compound, symmetry, case, functional, remark, result
ZrTi5N4, C2/m, -, ML-r2SCAN, -, plasma frequency 3.07 eV
LiLuSiO4 (lithium lutetium silicate), Fdd2, absolute temperature 300 K, ML-r2SCAN, -, isotopically pure lattice thermal conductivity 4.8 W/(m K)
amorphous 96Al2O3·4Ta2O5, -, -, ML-r2SCAN with HSE06's shift, a learned potential made the glass; this method failed a lab check, predicted Tauc gap 5.54 eV
Ga9Sb7Se9, P3m1, -, ML-r2SCAN, -, mean electron effective mass 0.229 electron masses